Neural-network predictions (not calculations).

| Crystal | Symmetry | System | Method | Activation barrier for hopping [eV] |
|---|---|---|---|---|
| YbHgO2 | #166 | oxygen vacancy hopping, path: the easiest | ML-r2SCAN on a learned potential's paths | 1.10 |
| bct In | - | indium vacancy hopping, path: the easiest | ML-r2SCAN on a learned potential's paths | 0.13 |
| AlB2 | #191 | boron vacancy hopping, path: the easiest | ML-r2SCAN on a learned potential's paths | 1.86 |
| Li2CaUSe4 | P2/m | U migration by the interstitial mechanism, charge: 1, path: the easiest | ML-r2SCAN on a learned potential's paths | 1.04 |
| Ca2Ti7O16 | #99 | calcium vacancy hopping, ion charge: 2, path: the easiest | ML-HSE06 on a learned potential's paths | 1.44 |
| RbLaTa2O7 | P4/mmm | Rb migration by the vacancy mechanism, charge: 2, path: the easiest | ML-HSE06 on a learned potential's paths | 1.51 |
| Y4Er15GaSi12 | #58 | erbium vacancy hopping, path: the easiest | ML-r2SCAN on a learned potential's paths | 1.29 |
| rock-salt YO | - | oxygen vacancy hopping, path: the easiest | ML-r2SCAN on a learned potential's paths | 2.30 |